# Predictions of a model fitted to DFT for possibly hypothetical materials (not calculations)

| compound | theory | remark | result |
|---|---|---|---|
| R-3c NdAlO3(10-14) on Cmcm La3TaO7(001) | ML-r²SCAN+rVV10 with HSE06 band edges | 4f levels left out | VBM of NdAlO3 relative to La3TaO7 -0.60 eV |
| R-3m Bi4Te3 (10-14) on Fd-3m silicon (111), coincidence cell 3 | ML-r²SCAN+rVV10 with HSE06 band edges | - | VBM of Bi4Te3 relative to Si 0.42 eV |